* ordered Ba₁.₅Ca₀.₅CuTeO₆ (I4/m, #87): ML-r2SCAN and HSE06 electronic permittivity 4.01